Al3O14Sn2Sr3Ta (P321) was studied in ML-DFT-r2SCAN, where its highest thickness coupling coefficient k_t² equals 0.99 %.

Sr2LaInSe5 (Cmc21) was studied in ML-r2SCAN+rVV10 and r2SCAN, where its highest thickness coupling coefficient k_t² equals 1.50 %.